| crystal | space group | case | functional | remark | result |
|---|---|---|---|---|---|
| Ba2CoHfSe5 | Cmc2_1 | - | ML-r2SCAN | - | T_ord (mean field) 158 K |
| Ac6FeBr5Cl5 | P4/nnc | - | ML-r²SCAN+rVV10 | - | in-plane (ab) electron effective mass 4 mₑ |
| C27H33N3O5 | Pnma | - | ML-r2SCAN | - | electronic dipole polarizability 46 Å³ per formula unit |
| Ta(110)/RuO2(101) (rutile structure) | - | - | ML-r²SCAN+rVV10 | - | interlayer distance at the interface 1.1 Å |
| TiO2(110) [P4_2/mnm]/rhombohedral RbSmS2(10-11) stack, fit 2 | - | - | ML-r²SCAN+rVV10 | - | shortest interatomic distance across the interface 2.3 Å |
| junction between In0.125Al0.875As0.25P0.75 and In0.0625Al0.3125Ga0.625P grown on GaP(001) | - | - | ML-HSE06 + SOC | - | estimated band gap of In0.0625Al0.3125Ga0.625P 2.2 eV |
| LaCoZn3 | Pnma | - | ML-r2SCAN | - | single-crystal elastic constant C44 40 GPa |
| Mg3Bi4PdRh | P4/mmm | - | ML-r2SCAN | - | reflectivity for light of wavelength 550 nm 57 % |
| CuAu(101)/MgF2(110) (rutile structure) | - | - | ML-r²SCAN+rVV10 | - | interlayer distance at the interface 2.2 Å |
| BaCdTe2(001) slab | I4/mcm | from the bulk band edges | ML-HSE06 | - | EA 4.0 eV |
| AlCrWO6 | P-31c | - | ML-r²SCAN+U shifted to the HSE06 gap | - | refractive index n (λ = 589 nm) 2.4 |
| Ba2AuSc3Sn4 | P-4m2 | - | ML-r2SCAN | - | heat of formation with spin-orbit effects included -0.7 eV per atom |
| SiGe(110)/TiSb2 interface | - | - | ML-r²SCAN with HSE06 band edges | this method failed a lab check | hole barrier height 0.4 eV |
| KAlTaO3F3 | I2_12_12_1 | - | ML-r2SCAN | - | energy distance from the lowest conduction band to the next 0.1 eV |
| BaAgScSe3 | P2_1/m | - | ML-r²SCAN+rVV10 and r²SCAN | - | Eb (electron polaron) 39 meV |
| La7YCo6Au2O24 | P-3c1 | - | ML-r²SCAN+U | - | estimated band gap volume deformation potential -0.8 eV |